A fitted model's guesses for materials that may not exist (not simulated directly)

Crystal & Symmetry & Theory & Result \\
\hline
Co$_3$Ga$_{11}$InZr$_7$ & P4/mmm & ML-r2SCAN meta-GGA & plasma frequency 2.9 eV \\
Sn$_4$Y$_5$ & Cmce & ML-r2SCAN meta-GGA & plasma frequency 2.2 eV \\
CrRu2Rh2 & R-3m & ML-r2SCAN meta-GGA & plasma frequency 5.5 eV \\
FeCo3B4 & Cm & ML-r2SCAN meta-GGA & plasma frequency 2.5 eV \\
Hf3Nb3Zn15Ga2Cu2Mo3 & I-4 & ML-r2SCAN meta-GGA & plasma frequency 2.2 eV \\
Cu$_3$Hf$_6$PdZn$_4$ & R3m & ML-r2SCAN meta-GGA & plasma frequency 2.3 eV \\
ZrAgIn & P-6m2 & ML-r2SCAN meta-GGA & plasma frequency 3.2 eV \\
TiTaMo & C2/m & ML-r2SCAN+rVV10 & plasma frequency 4.3 eV \\
Ca3SrIr & Cc & ML-r2SCAN meta-GGA & plasma frequency 2.3 eV \\
BaPt3Rh5W & P21/c & ML-r2SCAN, from the Fermi surface & mean plasma frequency 3.4 eV \\
Mo3Fe2CuN & Fd-3m & ML-r2SCAN meta-GGA & plasma energy in r2SCAN 2.0 eV \\
Sc9Ti6Nb8Rh4 & P31m & ML-r2SCAN meta-GGA & plasma frequency 2.0 eV \\
AsTiY & P6$_3$/mmc & ML-r2SCAN meta-GGA & plasma frequency 2.2 eV \\
NiRu$_3$Sc$_4$ & P4/mmm & ML-r2SCAN meta-GGA & plasma frequency 5.5 eV \\
Sc3Ir2Ag & P4/mmm & ML-r2SCAN meta-GGA & plasma frequency 4.4 eV \\
BMn$_2$NiO$_2$ & Cc & ML-r2SCAN+rVV10 & plasma frequency 1.3 eV \\